Machine-learning estimates, not calculations

With surrogate HSE06, we obtain for a single C atom replacing O paired with an extra Cr atom between lattice sites at nearest-neighbour distance in bixbyite In2O3 in Ia-3 a fixed-charge binding energy (q = +6) of -1.76 eV.
Calculations on S on O's site next to interstitial F in α-quartz SiO2 in P3221 with surrogate HSE06 yield a binding energy (attraction positive) for S_O(+1) + F_i(+1) → S_O–F_i(+2) of 2.76 eV.
Calculations on the first-neighbour pair formed by the S-on-N substitution and a single F atom replacing N in BN in F-43m with surrogate HSE06 yield a binding energy of the pair in charge state -1 of 2.33 eV.
Calculations on beryllium in place of one carbon atom paired with a K_i interstitial in 4H-SiC with ML-predicted HSE06 yield a binding energy (positive if they attract) (Be_C(-1) + K_i(+1) → Be_C–K_i(0)) of 1.18 eV.
Calculations on a complex of substitutional Mg on the Ga site and the Ca_Ga substitutional defect at nearest-neighbour separation in beta-Ga2O3 with ML-predicted HSE06 yield a binding energy (positive if they attract) (Ca_Ga(+1) + Mg_Ga(0) → Ca_Ga–Mg_Ga(+1)) of 0.72 eV.
With estimated HSE06, we obtain for interstitial As beside a Li_In substitution in In0.5Ga0.5As, with In and Ga in alternate (001) planes (the real alloy is mostly random) a E_B (neutral) of 2.41 eV.
With ML-predicted HSE06, we obtain for Cd on Zr's site next to Na on Hf's site in HfZrO4 in Pc (an ordered alloy) a binding energy (positive if they attract) (Cd_Zr(-2) + Na_Hf(-1) → Cd_Zr–Na_Hf(-3)) of 0.29 eV.
With ML-HSE06, we obtain for Al substituting for Zn paired with the C-on-Zn substitution at nearest-neighbour distance in wurtzite ZnO a binding energy (positive if they attract) (Al_Zn(+1) + C_Zn(0) → Al_Zn–C_Zn(+1)) of 0.27 eV.
With ML-predicted HSE06, we obtain for the Nb_In-Sr_Zn complex in InGaZnO4 in P2/m (an ordered alloy) a binding energy for all-neutral constituents of 0.15 eV.
Calculations on a nearest-neighbor pair of interstitial Fe and substitutional Sr on the Hf sublattice in polar orthorhombic HfO2 with ML-estimated HSE06 yield a complex binding energy, Sr_Hf(-2) + Fe_i(0) → Sr_Hf–Fe_i(-2) of 0.35 eV.
With surrogate HSE06, we obtain for the Be_Ge-Mo_Ge complex in quartz-type GeO2 a reaction energy gain for Be_Ge(-2) + Mo_Ge(+1) → Be_Ge–Mo_Ge(-1) of 1.92 eV.
Calculations on Zr on O's site next to interstitial Co in monoclinic ZrO2 in P21/c with ML-predicted HSE06 yield a binding energy (positive if they attract) (Fermi level at the host's own trapped hole's level) of -2.5 eV.
With ML-HSE06, we obtain for Sb on Al's site next to a vacancy of N in wurtzite AlN in P63mc a pair binding energy (Sb_Al(0) + v_N(-2) → Sb_Al–v_N(-2)) of 3.67 eV.